Estimated by a model fitted to DFT

Calculations on Fm-3m NiSi2(110) on Pn-3m SiC2N4(110) with ML-estimated r2SCAN+rVV10 (remark: this method failed a lab check: work of separation) yield a work per unit area to separate the interface into two free surfaces of 0.5 J/m2.
Calculations on the V8N(100)/iridium(110) interface with ML-estimated r2SCAN+rVV10 yield a work per unit area to separate the interface into two free surfaces of 6.5 J/m2.
Calculations on the YAg(110)/Cr3C(010) interface with ML-estimated r2SCAN+rVV10 yield a work per unit area to separate the interface into two free surfaces of 3.5 J/m2.
With ML-estimated r2SCAN+rVV10, we obtain for the Pt2Ge(11-21)/sodium(111) interface a work per unit area to separate the interface into two free surfaces of 1.7 J/m2.
Calculations on P63/mmc Ru(10-10) on Pnma PtSi(100) with ML-estimated r2SCAN+rVV10 yield a work per unit area to separate the interface into two free surfaces of 4.2 J/m2.
Calculations on titanium aluminide (101) on a lithium oxide (111) substrate with ML-estimated r2SCAN+rVV10 (remark: this method failed a lab check: a work of adhesion's change between two substrates) yield a reversible work per unit area to separate the interface into two free surfaces of 0.8 J/m2.
With ML-estimated r2SCAN+rVV10, we obtain for the PdCoO2(01-12)/SrZnF4(101) interface (remark: this method failed a lab check: work of separation) a work per unit area to separate the interface into two free surfaces of 1.1 J/m2.
Calculations on the HoTl(100)/copper(100) interface with ML-estimated r2SCAN+rVV10 yield a work per unit area to separate the interface into two free surfaces of 2.9 J/m2.